{"compound": "triclinic Ac14H28Ge4O18Te2V2", "space_group": "P-1, No. 2", "method": "ML-r2SCAN+rVV10", "κL,min [W m⁻¹ K⁻¹]": 0.780}
{"compound": "orthorhombic Rb2AgVS4", "space_group": "Fddd, No. 70", "method": "ML-r2SCAN with spin–orbit coupling", "valence-band spin-splitting constant [eV Å]": 0.0000}
{"compound": "monoclinic Zn3O4F2", "space_group": "Pc, No. 7", "method": "ML-r2SCAN+U shifted to the HSE06 gap", "ideal solar cell efficiency for a 0.5 μm thick absorber with direct absorption only [%]": 0.1}
{"compound": "orthorhombic Li4TaN3", "space_group": "Ibca, No. 73", "method": "ML-r2SCAN meta-GGA", "zero-point energy (ZPE) [meV/atom]": 78}